ML estimates for possibly hypothetical materials (not first-principles results):

[ML-r²SCAN+D3] glassy Ga₈As₁₄Se₇₈ (remark: a learned potential made the glass): formation energy per atom = -0.1 eV per atom
[ML-r²SCAN] amorphous Sb80Ti20 oxide (remark: a learned potential made the glass): formation energy per atom = -2.0 eV per atom
[ML-r²SCAN] glassy Ge₀.₈Al₀.₂O₀.₉₅N₀.₆₃₃ (remark: a learned potential made the glass): formation energy per atom = -1.6 eV per atom
[ML-r²SCAN] glassy 61Al₂O₃·30.5SiO₂·8.5La₂O₃ (remark: a learned potential made the glass): formation energy per atom = -3.2 eV per atom
[ML-r²SCAN+D3] glassy As₁₁Sb₅S₈₄ (remark: a learned potential made the glass): formation energy per atom = 0.0 eV per atom
[ML-r²SCAN] amorphous Sb76Ta24 oxynitride with 35% N (remark: a learned potential made the glass): formation energy per atom = -1.4 eV per atom
[ML-r²SCAN+D3] amorphous Si10Ga15S75 (remark: a learned potential made the glass): formation energy per atom = -0.4 eV per atom
[ML-r²SCAN+D3] glassy Ga₁₅Ge₃₄Si₁₂Te₂₇Se₁₂ (remark: a learned potential made the glass): formation energy per atom = -0.1 eV per atom
[ML-r²SCAN] glassy Mg₀.₄₄Si₀.₃₉La₀.₁₇O₀.₉₆₆N₀.₃₃₉ (remark: a learned potential made the glass): formation energy per atom = -2.6 eV per atom
[ML-r²SCAN] glassy Si₀.₉₂Sc₀.₀₈O₀.₉₈N₀.₆₅₃ (remark: a learned potential made the glass): formation energy per atom = -2.1 eV per atom
[ML-r²SCAN+D3] glassy Ga₁₆As₂₉Te₅₅ (remark: a learned potential made the glass): formation energy per atom = 0.0 eV per atom
[ML-r²SCAN+D3] glassy Ge₁₉As₁₆Se₆₅ (remark: a learned potential made the glass): formation energy per atom = -0.1 eV per atom
[ML-r²SCAN] glassy 63.4SiO₂·13Al₂O₃·11.2Sc₂O₃·12.4TiO₂ (remark: a learned potential made the glass): formation energy per atom = -3.1 eV per atom
[ML-r²SCAN+D3] glassy Ge₃₇Sb₁₆Se₄₇ (remark: a learned potential made the glass): formation energy per atom = -0.1 eV per atom
[ML-r²SCAN] glassy 40BaO·40SiO₂·8.1Al₂O₃·11.9TiO₂ (remark: a learned potential made the glass): formation energy per atom = -3.2 eV per atom
[ML-r²SCAN] glassy 78La₂O₃·22Al₂O₃ (remark: a learned potential made the glass): formation energy per atom = -3.4 eV per atom
[ML-r²SCAN+D3] glassy Ge₈Si₃₆Se₄₂S₁₄ (remark: a learned potential made the glass): formation energy per atom = -0.3 eV per atom
[ML-r²SCAN+D3] glassy Si₇Sb₂₁Se₃₃S₃₉ (remark: a learned potential made the glass): formation energy per atom = -0.2 eV per atom
[ML-r²SCAN] amorphous Al87Mg13 oxynitride with 32% N (remark: a learned potential made the glass): formation energy per atom = -2.4 eV per atom
[ML-r²SCAN] amorphous Si78Ta18Sc4 oxide (remark: a learned potential made the glass): formation energy per atom = -3.0 eV per atom
[ML-r²SCAN+D3] glassy Ge₅₀Si₂₃Se₂₇ (remark: a learned potential made the glass): formation energy per atom = -0.1 eV per atom
[ML-r²SCAN+D3] glassy As₁₅Sb₁₈Se₆₇ (remark: a learned potential made the glass): formation energy per atom = -0.1 eV per atom
[ML-r²SCAN] amorphous La44Al29Si27 oxide (remark: a learned potential made the glass): formation energy per atom = -3.4 eV per atom
[ML-r²SCAN+D3] amorphous Ge19Sb6Te43Se32 (remark: a learned potential made the glass): formation energy per atom = 0.0 eV per atom